A fitted model's guesses (not simulated directly)

With ML-r2SCAN, we obtain for olivine-type beryllium aluminium oxide a directionally averaged lattice thermal conductivity κl at 300 K for a monoisotopic composition (Peierls–Boltzmann equation, r2SCAN) of 29.2 W/mK.

Calculations on CuGa5S8 (P-4) (at 300 K) with ML-r2SCAN yield a kL (no isotope scattering) of 10.8 W/mK.